Compound	Functional	Separation between the metal and substrate slabs [Å]
Ni(111) on VN(001) (rock salt structure)	ML-r2SCAN+rVV10	1.93
Pt(001) on NiSi2(110) (fluorite structure)	ML-r2SCAN+rVV10	1.70
SnO$_{2}$ (110)–NiAl (110) interface	ML-r2SCAN+rVV10	1.51
LiNbO$_{3}$ (11$\bar{2}$0)–K (110) interface	ML-r2SCAN+rVV10	1.58